Calculated results with some random noise added

compound, symmetry, system, functional, remark, result
GeO2, P42/mnm, "P migration by the interstitial mechanism, rutile, charge +5", approximate DFT (r2SCAN), "r2SCAN's barrier changed by +0.40 eV from the smaller supercell to the larger, so it may not be converged in the cell's size", energy barrier for migration along [0 0 1] 1.95 eV
SiC, F-43m, "Te migration by the vacancy mechanism, 3C, on Si's site, paired with a vacancy of Si, charge +1, unpaired electrons: 1", approximate hybrid DFT (HSE06), -, 3D migration barrier 5.86 eV
ordered zinc-blende SiGe, F-43m, "migration of the iron interstitial, q=+1, unpaired electrons: 3", approximate DFT (r2SCAN), "The search reached its limit of time before it had tried every likely hop, so a lower path is likelier than usual", 3D migration barrier 0.67 eV
β-Si3N4, P6_3/m, "migration of the gold interstitial, q=-1", approximate hybrid DFT (HSE06), -, energy barrier for migration along [0 0 1] 0.49 eV
bixbyite In2O3, Ia-3, "vacancy-assisted diffusion of substitutional fluorine on oxygen sites, q=+1", approximate DFT (r2SCAN), "r2SCAN's barrier changed by -0.48 eV from the smaller supercell to the larger, so it may not be converged in the cell's size; The final single points moved r2SCAN's barrier by +0.17 eV, so it depends on the k-points, or on which electronic state a run finds; At the lowest form or the saddle a carrier is only weakly bound, and spreads over much of the supercell", 3D migration barrier 1.42 eV